Machine-learning estimates, not calculations

| formula | method | remark | work per unit area to separate the interface into two free surfaces [J/m^2] |
|---|---|---|---|
| RuB₂ (110)/CaSe (100) interface | ML-predicted r²SCAN+rVV10 | this method failed a lab check: work of separation | 0.94 |
| TmAu (111)/PtCoO₂ (11-20) interface | ML-predicted r²SCAN+rVV10 | - | 3.66 |
| Fd-3m LaMg2(110) on Fm-3m HfO2(110) | ML-predicted r²SCAN+rVV10 | this method failed a lab check: work of separation | 2.01 |
| YNi₂ (100)/HfO₂ (001) (Pbca) interface | ML-predicted r²SCAN+rVV10 | this method failed a lab check: work of separation | 2.43 |
| ScPt₃ (111)/tetragonal YSi₂ (001) interface | ML-predicted r²SCAN+rVV10 | - | 3.22 |
| HfSi₂ (021)/Tl (10-10) interface | ML-predicted r²SCAN+rVV10 | - | 1.11 |
| I4/mcm Ni2B(101) on P-31m CdAs2O6(10-11) | ML-predicted r²SCAN+rVV10 | this method failed a lab check: work of separation | 1.7 |
| YMg (110)/La₂Zr₂O₇ (110) interface | ML-predicted r²SCAN+rVV10 | this method failed a lab check: work of separation | 1.24 |
| PaAs (100)/NiSb (10-11) interface | ML-predicted r²SCAN+rVV10 | - | 2.21 |
| MgPd (110)/Mo (100) interface | ML-predicted r²SCAN+rVV10 | - | 3.11 |
| Al (111)/Ga₃PO₇ (11-20) interface | ML-predicted r²SCAN+rVV10 | this method failed a lab check: work of separation | 2.44 |
| I41/a BaMoO4(001) on P63/mmc CuScO2(11-20) | ML-predicted r²SCAN+rVV10 | - | 0.98 |